Estimates from a network trained on simulations for materials that may not exist (not calculations):

Calculations on LiErBr$_{4}$ [P2/c] with ML-r2SCAN+rVV10 yield a frequency of the highest phonon mode of 295 1/cm.
With ML-r2SCAN, we obtain for Zr$_{3}$Mn$_{2}$Nb [P6$_{3}$/mmc] a frequency of the highest phonon mode of 251 1/cm.
With ML-r2SCAN+rVV10, we obtain for Sn$_{2}$GeS$_{4}$ [P2$_{1}$/c] a frequency of the highest phonon mode of 417 1/cm.
With ML-r2SCAN, we obtain for K$_{2}$NaAlH$_{6}$ [R$\bar{3}$m] a frequency of the highest phonon mode of 1516 1/cm.
With ML-r2SCAN, we obtain for Nd$_{6}$Cd$_{2}$Si$_{3}$O$_{17}$ [C2/m] a frequency of the highest phonon mode of 1024 1/cm.
Calculations on BCoF$_{5}$ [C2/c] with ML-r2SCAN+U yield a frequency of the highest phonon mode of 1209 1/cm.
With ML-r2SCAN+rVV10, we obtain for YMgIn3Cl12 [Cmc21] a frequency of the highest phonon mode of 362 1/cm.
With ML-r2SCAN+U, we obtain for Sr$_{2}$CoVO$_{6}$ [P2$_{1}$/c] a frequency of the highest phonon mode of 803 1/cm.
With ML-r2SCAN, we obtain for Ba2CuGeAsO8 [I4/m] a frequency of the highest phonon mode of 773 1/cm.
Calculations on Mn$_{2}$CuF$_{6}$ [Cmce] with ML-r2SCAN yield a frequency of the highest phonon mode of 543 1/cm.
Calculations on Y2Te2S [Cmc21] with ML-r2SCAN+rVV10 yield a frequency of the highest phonon mode of 337 1/cm.
Calculations on YAgF$_{4}$ [I4$_{1}$/amd] with ML-r2SCAN yield a frequency of the highest phonon mode of 472 1/cm.
With ML-r2SCAN, we obtain for Cs$_{3}$K$_{3}$Cl$_{2}$O$_{10}$ [P2$_{1}$2$_{1}$2] a frequency of the highest phonon mode of 1022 1/cm.
With ML-r2SCAN, we obtain for Ir$_{3}$Cd$_{2}$P [P4$_{1}$32] a frequency of the highest phonon mode of 453 1/cm.
With ML-r2SCAN+rVV10, we obtain for Ag$_{2}$MnNiSe$_{4}$ [I$\bar{4}$] a frequency of the highest phonon mode of 255 1/cm.
Calculations on titanium trialuminide (TiAl$_{3}$) [P6$_{3}$/mmc] with ML-r2SCAN yield a frequency of the highest phonon mode of 397 1/cm.
Calculations on Sn$_{3}$V$_{2}$O$_{6}$ [P$\bar{1}$] with ML-r2SCAN+U yield a frequency of the highest phonon mode of 677 1/cm.
With ML-r2SCAN+U, we obtain for Cs$_{2}$KReF$_{6}$ [Fm$\bar{3}$m] a frequency of the highest phonon mode of 560 1/cm.
With ML-r2SCAN, we obtain for AlPN$_{2}$ [C2/c] a frequency of the highest phonon mode of 1058 1/cm.
Calculations on Sr2SnRuO6 [P21/c, #14] with ML-r2SCAN yield a frequency of the highest phonon mode of 731 1/cm.
With ML-r2SCAN, we obtain for Zr$_{4}$Co$_{4}$Si$_{7}$ [I4/mmm] a frequency of the highest phonon mode of 464 1/cm.
Calculations on Li$_{8}$HfSb$_{4}$ [Fd$\bar{3}$m] with ML-r2SCAN+rVV10 yield a frequency of the highest phonon mode of 383 1/cm.
With ML-r2SCAN+rVV10, we obtain for CsSiTe$_{3}$ [Cc] a frequency of the highest phonon mode of 400 1/cm.
With ML-r2SCAN, we obtain for Sc$_{4}$Mn$_{4}$Al$_{3}$FeIr$_{4}$ [F$\bar{4}$3m] a frequency of the highest phonon mode of 354 1/cm.
With ML-r2SCAN, we obtain for Zn$_{2}$HfOS$_{3}$ [Immm] a frequency of the highest phonon mode of 630 1/cm.
Calculations on LaO$_{2}$ [C2/m] with ML-r2SCAN yield a frequency of the highest phonon mode of 864 1/cm.
With ML-r2SCAN+U, we obtain for Pr$_{2}$Be$_{2}$FeGe$_{2}$O$_{10}$ [P2$_{1}$/c] a frequency of the highest phonon mode of 947 1/cm.
With ML-r2SCAN+rVV10, we obtain for Ba$_{5}$Al$_{4}$InAs$_{9}$ [P$\bar{1}$] a frequency of the highest phonon mode of 392 1/cm.
Calculations on Ca4GeNF7 [R3c] with ML-r2SCAN yield a frequency of the highest phonon mode of 630 1/cm.
With ML-r2SCAN, we obtain for PdPt [Pm$\bar{3}$m] a frequency of the highest phonon mode of 198 1/cm.
With ML-r2SCAN+rVV10, we obtain for C$_{2}$H$_{8}$Cl$_{3}$CuNpO [P$\bar{1}$] a frequency of the highest phonon mode of 3327 1/cm.
Calculations on TiTaSe [P6/mmm] with ML-r2SCAN+rVV10 yield a frequency of the highest phonon mode of 308 1/cm.